Estimates, from a fitted model

For each compound: ML-estimated bandgap [eV]; ML-estimated shear modulus G [GPa]; ML-estimated dielectric constant
Zn<sub>6</sub>Br<sub>2</sub>O<sub>5</sub>: 3.7 27.1 8
BaCuSe<sub>0.9</sub>S<sub>0.1</sub>F: 3.0 28.1 12
Ca<sub>2</sub>OsCuO<sub>6</sub>: 0.39 55 18
Sb<sub>1.9</sub>Cr<sub>0.1</sub>Te<sub>3</sub>: 0.26 18.0 160
Cd<sub>0.4</sub>C<sub>0.6</sub>: 1.8 39.8 14
Sr<sub>0.2</sub>Ca<sub>0.8</sub>Be<sub>2</sub>As<sub>2</sub>: 1.3 47.1 15
Cu<sub>3</sub>NbS<sub>3.92</sub>Se<sub>0.08</sub>: 2.6 25.3 6.2
Ag2CdH12N16Zr8 [P-1]: 2.5 47.7 25